# Properties predicted by machine learning (not simulated directly)

| formula | method | remark | Young's modulus [GPa] |
|---|---|---|---|
| melt-quenched amorphous Ga<sub>27.7</sub>Al<sub>16.3</sub>O<sub>35.8</sub>N<sub>20.1</sub> | ML-r2SCAN+rVV10 | a learned potential made the glass | 146 |
| melt-quenched amorphous silicon lanthanum zirconium oxide (Si<sub>0.4</sub>La<sub>0.32</sub>Zr<sub>0.28</sub>O<sub>1.84</sub>) | ML-r2SCAN+rVV10 | a learned potential made the glass | 87 |
| amorphous Si66Zr28In6 oxynitride with 41% N | ML-r2SCAN+rVV10 | a learned potential made the glass | 131 |
| melt-quenched amorphous zinc tin aluminum hafnium oxide (Zn<sub>0.46</sub>Sn<sub>0.29</sub>Al<sub>0.19</sub>Hf<sub>0.06</sub>O<sub>1.445</sub>) | ML-r2SCAN+rVV10 | a learned potential made the glass | 120 |